Approximate values: calculated results with some random noise added.

Property: energy per unit area to separate the interface into unrelaxed slabs; system: ML ZrS3/PdTe2; approximate r²SCAN+rVV10 value: about 0.30 J/m^2.
The approximate r²SCAN+rVV10 value of the energy per unit area to separate the interface into unrelaxed slabs for ML GeSe/Pt(110) (remark: the sheet didn't stay whole) is about 3.46 J/m^2.
For the work per unit area to separate the interface without relaxation of amorphous HfSiO4 with a largely disordered LuZr overlayer, interfacial oxygen 2 nm⁻² (remark: a learned potential made the glass), approximate r²SCAN yields 4.0 J/m^2.
For a system consisting of crystalline Zr3TiN4 on amorphous ZrO2 with 2 O/nm² between them (remark: a learned potential made the glass), the approximate r²SCAN work per unit area to separate the interface without relaxation is 4.0 J/m^2.
According to approximate r²SCAN+rVV10, the energy per unit area to separate the interface into unrelaxed slabs for ML SnS/graphite equals about 0.13 J/m^2.
The work per unit area to separate the interface without relaxation obtained with approximate r²SCAN for amorphous HfO2 with a largely disordered Cd overlayer, interfacial oxygen 7 nm⁻² (remark: a learned potential made the glass) is 3.0 J/m^2.
The approximate r²SCAN number for the work per unit area to separate the interface without relaxation of crystalline Nb3Hf on amorphous Al2O3 with 2 O/nm² between them (remark: a learned potential made the glass) is 3.6 J/m^2.
Estimated energy per unit area to separate the interface into unrelaxed slabs for ML PtSe2/Cu(111) (approximate r²SCAN+rVV10): 1.0 J/m^2.
For amorphous HfO2 with a Ni3Ru overlayer (remark: a learned potential made the glass), the work per unit area to separate the interface without relaxation at the approximate r²SCAN level of theory is 1.65 J/m^2.
Estimated energy per unit area to separate the interface into unrelaxed slabs for monolayer WS2 on Co(0001) (approximate r²SCAN+rVV10): about 1.23 J/m^2.
With approximate r²SCAN+rVV10, the energy per unit area to separate the interface into unrelaxed slabs for ML h-BN/W(110) is about 1.9 J/m^2.
For ML α-In2Se3 (octahedral In down)/NbS2, the energy per unit area to separate the interface into unrelaxed slabs at the approximate r²SCAN+rVV10 level of theory is 0.06 J/m^2.
The work per unit area to separate the interface without relaxation that approximate r²SCAN assigns to amorphous Al2O3 with a NbRu overlayer (remark: a learned potential made the glass) is about 1.95 J/m^2.
Our approximate r²SCAN estimate of the work per unit area to separate the interface without relaxation for amorphous Al2O3 with a crystalline NbZrN2 overlayer (remark: a learned potential made the glass) is 1.56 J/m^2.
